Machine-learning estimates for real and hypothetical materials.

- HfPdGe (F-43m), (100) surface, from the bulk band edges: ML-DFT-r2SCAN ionization energy 4.3 eV